Estimates from a network trained on simulations for known or invented materials (not calculations):

Hg3S2Cl2 (space group I2_13) / ML-r2SCAN+rVV10 / estimated least direct gap with spin-orbit coupling: 2.62 eV
C21H30BaF6Y (space group R3) / ML-r2SCAN+rVV10 / estimated least direct gap with spin-orbit coupling: 3.21 eV
Sr4Bi2O (space group P2_1/m) / ML-r2SCAN+rVV10 / estimated least direct gap with spin-orbit coupling: 0.18 eV
KAgHfTe3 (space group P2_1/m) / ML-r2SCAN+rVV10 / estimated least direct gap with spin-orbit coupling: 0.35 eV
Ag4MgSi2S7 (space group Cc) / ML-r2SCAN / estimated least direct gap with spin-orbit coupling: 2.21 eV
Sr3Ca2Mg4Cd6P10 (space group P-3m1) / ML-HSE06 / estimated least direct gap with spin-orbit coupling: 1.59 eV
CeKF5 (space group C2/c) / ML-HSE06 / estimated least direct gap with spin-orbit coupling: 4.69 eV
YAgHfS4 (space group Imma) / ML-r2SCAN / estimated least direct gap with spin-orbit coupling: 1.08 eV
Ra2AgO2Cl (space group R-3m) / ML-r2SCAN+rVV10 / estimated least direct gap with spin-orbit coupling: 2.77 eV
Rb3Ba2Mg2In3Hg3F26 (space group P-1) / ML-r2SCAN / estimated least direct gap with spin-orbit coupling: 3.57 eV
Pb2OBrF (space group Cmme) / ML-r2SCAN / estimated least direct gap with spin-orbit coupling: 2.71 eV
KBiTe2 (space group R-3m) / ML-GW (G0W0 from r2SCAN) / estimated least direct gap with spin-orbit coupling: 1.11 eV